Predictions of a model fitted to DFT for possibly hypothetical materials:

KNaLa2Br8 (space group P2/m) by ML-r2SCAN+rVV10 shifted to the HSE06 gap => predicted absorption threshold measured from the band-gap energy 0.143 eV
C30H14CuF8O4 (space group P-1), F vacancy by ML-HSE06 (remark: further charges may be stable) => (0/-) charge transition level below the CBM 0.61 eV
ScMnFe₄O₈ (space group F4̄3m) by ML-r2SCAN+U => volume dependence of the magnetic moment, ∂ln m/∂ln V 0.13
CrCo₂SnN (space group P4/mmm) by ML-r2SCAN => total solar absorptance of an opaque surface 47.9 %
ordered In₀.₅Ga₀.₅N (space group Pmc2₁), magnesium-on-indium substitution by ML-DD-RSH-CAM (remark: further charges may be stable) => (0/-) charge transition level below the CBM 1.64 eV
Pr₃Au₃Bi₄ (space group I4̄3d) by ML-r2SCAN+rVV10 (remark: 4f levels left out) => band gap pressure coefficient 12 meV/GPa
MgMoO4 (space group C2/m), interstitial H by ML-r2SCAN, against HSE06's band edges => distance of the deepest charge transition level from the closer band edge 1.62 eV
Be₂Cu₅ZnB₂ (space group P4/mbm) by ML-r2SCAN => total solar absorptance of an opaque surface 32.8 %